Surrogate-model predictions

With estimated r2SCAN meta-GGA, we obtain for Sc migration by the interstitial mechanism in Al2O3 (space group C2/m) (θ-phase, charge +3) a migration barrier of 1.16 eV.
Calculations on Nb migration by the vacancy mechanism in Ga2O3 (space group C2/m) (β-phase, on Ga's site, paired with a vacancy of Ga, charge -2) with estimated r2SCAN meta-GGA yield a migration barrier of 2.4 eV.
Calculations on a B dopant on a Ti site complexed with a Sn dopant on a Ti site (B_Ti–Sn_Ti) in anatase titania (space group I41/amd, No. 141) with surrogate HSE06 hybrid DFT yield a binding energy of the complex (Fermi level at the host's own trapped hole's level, > 0 is attractive) of 0.36 eV.
With ML-predicted HSE06 hybrid DFT, we obtain for O on the Hf site complexed with Li at an interstitial site (O_Hf–Li_i) in monoclinic hafnium dioxide (remark: shallow levels aren't counted) a (2+/+) defect level above the top of the valence band of 1.11 eV.
With surrogate HSE06 hybrid DFT, we obtain for an As dopant on a N site complexed with a N vacancy (As_N–V_N) in beta-trisilicon tetranitride (space group P63/m, No. 176) a binding energy of the complex (As_N•• + V_N• ⇌ (As_N-V_N)•••, > 0 is attractive) of 0.56 eV.
With ML-HSE06 hybrid DFT, we obtain for an O vacancy complexed with Co at an interstitial site (V_O–Co_i) in rutile stannic oxide (space group P42/mnm, No. 136) (remark: shallow levels aren't counted) a (2+/+) defect level above the top of the valence band of 2.24 eV.
Calculations on a Se dopant on an O site complexed with Na at an interstitial site (Se_O–Na_i) in alpha-quartz silicon dioxide with estimated HSE06 hybrid DFT yield a binding energy of the complex (neutral pair from neutral constituents, > 0 is attractive) of 0.51 eV.
Calculations on migration of the vanadium interstitial in bixbyite scandium(III) oxide (q = +3) with estimated r2SCAN meta-GGA yield a migration barrier of 2.03 eV.
Calculations on a Ge dopant on a Zr site complexed with an O interstitial (Ge_Zr–O_i) in ordered Hf0.5Zr0.5O2 (space group Pc, No. 7) (an ordered alloy) with surrogate HSE06 hybrid DFT yield a binding energy of the complex (neutral pair from neutral constituents, > 0 is attractive) of 0.52 eV.
Calculations on a B dopant on a Be site complexed with a Ca dopant on a Be site (B_Be–Ca_Be) in alpha-beryllia with ML-estimated HSE06 hybrid DFT (remark: shallow levels aren't counted) yield a (+/-) defect level above the top of the valence band of 7.21 eV.
Calculations on migration of the Zn interstitial in monoclinic zirconium oxide (q = +2) with ML-r2SCAN meta-GGA yield a migration barrier of 2.22 eV.
Calculations on Ta migration by the interstitial mechanism in AlAs (space group F-43m) (zinc-blende, charge +2) with surrogate HSE06 hybrid DFT yield a migration barrier of 2.06 eV.
With ML-HSE06 hybrid DFT, we obtain for a Ba dopant on a Ga site complexed with H at an interstitial site (Ba_Ga–H_i) in gallium(III) arsenide a binding energy of the complex (Ba_Ga′ + H_i• ⇌ (Ba_Ga-H_i)×, > 0 is attractive) of 0.93 eV.
Calculations on Mg on Ga's site next to Te on N's site in wurtzite GaN (space group P63mc) with estimated HSE06 hybrid DFT yield a binding energy of the complex (neutral pair from neutral constituents, > 0 is attractive) of 3.82 eV.
Calculations on Sc on C's site next to W on C's site in 4H-SiC (space group P63mc) with estimated HSE06 hybrid DFT (remark: shallow levels aren't counted) yield a (3+/2+) defect level above the top of the valence band of 0.51 eV.
Calculations on interstitial Cu next to interstitial Li in diamond cubic Si (space group Fd-3m) with estimated HSE06 hybrid DFT yield a binding energy of the complex (neutral pair from neutral constituents, > 0 is attractive) of 0.41 eV.